diamond (111) contacted by RhO2 by ML-DFT (r2SCAN) => interfacial energy γ 2.4 J m-2
triclinic Ba3Al3N5 (P-1, No. 2) by ML-GW (G0W0 from HSE06) => predicted VBM–CBM gap 3.4 eV
film of PtSi on a-HfO2 by ML-DFT (r2SCAN) (remark: a learned potential made the glass) => work of separation W_sep without relaxation 1.9 J m-2
monoclinic CdIrCl6(22-3) slab (C2, No. 5) by ML-DFT (r2SCAN) => E_vac − EF 6.6 eV